monoclinic RbTmMnBiO6 in P2_1 by ML-r2SCAN+U -> bulk modulus K 83 GPa
Sr4In4Cu3Sn in C2221 by ML-r2SCAN+rVV10 -> bulk modulus K 46.5 GPa
Ba4Mg2RhCu in P-6m2 by ML-r2SCAN+rVV10 -> bulk modulus K 15.3 GPa
tetragonal Rh4Zn3Ge in I4/mmm by ML-r2SCAN -> bulk modulus K 206 GPa